Calculated results with some random noise added

approximate HSE06 hybrid DFT gives Zn(Al)-Zn(Al) in wurtzite AlN a charge-state transition level (+1/0) referenced to the VBM of 0.34 eV.